Surrogate-model predictions for real and hypothetical materials (not simulated directly)

At the ML-r2SCAN level, tetragonal Au₂MgO₄ (I4₁/amd) (absolute temperature 300 K) shows a median speed (heat carriers) of 2.64 km/s.
At the ML-r2SCAN level, Zr9Mo6N4 (C2) shows a unscreened plasma energy of free electrons of 2.16 eV.
According to ML-r²SCAN shifted to the HSE06 gap, tetragonal Fe₂PoO₄Se (P4/mmm) has a birefringence at long wavelengths of 0.143.
According to ML-r²SCAN+rVV10, RbLiMnS2 (P3m1) has a hole mass (in the ab plane) of 2.57 m_e.
According to ML-r²SCAN+rVV10, triclinic Mn(SCN)₂ (manganese thiocyanate) (P1) has an estimated least direct gap slope with log volume of 1.95 eV.
At the ML-r2SCAN level, tetragonal Ni₃Ba₅ (P4/ncc) shows an interband ε2 (3 eV) of 8.9.
According to ML-r2SCAN, AgGaY4 (P4/mmm) has a mean sound speed of 2.68 km/s.
At the ML-r2SCAN level, tetragonal Ag₁₂Sr (I4/mmm) shows an interband ε2 (1 eV) of 32.6.
According to ML-HSE06, orthorhombic Cu₃CaO₄ (Cmmm) has a lead of parallel spins over the best other order of -84 meV per magnetic atom.
According to ML-r2SCAN, Al₂Ca₃Ge₃O₁₂ garnet has a bulk over shear modulus of 1.70.
According to ML-r²SCAN shifted to the HSE06 gap, cubic AcB₃H₁₂ (Fm-3c) has an efficiency of an ideal solar cell 0.5 μm thick by direct absorption of 0.0 %.
According to ML-r2SCAN, monoclinic CuBaSeSO₈ (Cm) (absolute temperature 300 K) has a median speed (heat carriers) of 2.19 km/s.